Calculated results with some random noise added

[approximate HSE06] zinc-blende InP, N on P's site next to a vacancy of In (remark: N_P–v_In(+1) can rearrange into a lower defect; the host may rearrange around N_P–v_In(+1); N_P–v_In can rearrange into a lower defect): position of the +1/-2 level above the VBM = 0.47 eV
[approximate HSE06] alpha-Al2O3 (R-3c), Al vacancy and the V_O defect on neighbouring sites: 0/-1 thermodynamic level (from VBM) = 2.02 eV
[approximate HSE06] HfZrO4 (Pc), Sc-on-Hf substitution and Ti on the Hf sublattice on neighbouring sites, an ordered alloy: thermodynamic -2/-3 level above the valence band = 5.34 eV
[approximate HSE06] β-Si3N4, Si_N substitution paired with Ti substituting for Si (remark: some electrons of Si_N–Ti_Si(-3) may be the host's own): transition level above valence band (-2/-3) = 5.22 eV
[approximate HSE06] rutile SnO2, Mg on Sn's site (remark: the host may rearrange around Mg_Sn(+1)): transition level above valence band (+1/0) = 0.2 eV
[approximate HSE06] rhombohedral LaAlO3 (R-3c), hafnium atom occupying an aluminum site paired with a missing lanthanum atom (remark: the host may rearrange around Hf_Al–v_La(+2); a lower state of Hf_Al–v_La(+2) may be missing; the host may rearrange around Hf_Al–v_La(0)): transition level for +2/0 relative to the VBM = 0.3 eV
[approximate HSE06] wurtzite AlN (P63mc), nearest-neighbor pair of a vacancy on the nitrogen site and a boron atom occupying an aluminum site (remark: B_Al–v_N(-3) can rearrange into a lower defect; B_Al–v_N can rearrange into a lower defect): transition level above valence band (-1/-3) = 5.21 eV
[approximate HSE06] baddeleyite-type HfO2, substitutional N on the O site directly beside a single Li interstitial (remark: N_O–Li_i(+5) may not be converged): +5/+3 level, VBM-referenced = 1.89 eV
[approximate HSE06] 4H-SiC (P63mc), nearest-neighbour configuration of substitutional Be on the Si site and a single B atom replacing C (remark: B_C–Be_Si(+2) can rearrange into a lower defect; B_C–Be_Si(+2) has rearranged away from the named sites; B_C–Be_Si can rearrange into a lower defect): ε(+2/-1) − E_V = -0.06 eV
[approximate HSE06] α-quartz SiO2, nearest-neighbour configuration of Mg at a site normally held by Si and H at an interstitial site (remark: the host may rearrange around Mg_Si–H_i(+1)): transition level above valence band (+1/0) = 1.62 eV